Surrogate-model predictions

Crystal, Case, Method, Hopping barrier for long-range diffusion [eV]
silicon, -2 state of La_Si with a neighbouring V_Si, ML-estimated r2SCAN, 2.52